Estimates for ideal, clean interfaces

Pm-3m YPd3(100) on Fd-3m Ge(100) | estimated r2SCAN+rVV10 (remark: this method failed a lab check: work of separation) | work of separation: 3.7 J/m²
cubic LiBr(110) covered by orthorhombic SrSn(001) | estimated r2SCAN+rVV10 (remark: this method failed a lab check: work of separation) | work of separation: 0.41 J/m²
film of TiN(001) on TaSi₂(112̄1) | estimated r2SCAN+rVV10 (remark: this method has passed no lab check, and failed one on pairs that react) | work of separation: 2.38 J/m²
MoSi2-type TaNi₂(001) covered by CsCl-type LiTl(110) | estimated r2SCAN+rVV10 | work of separation: 2.64 J/m²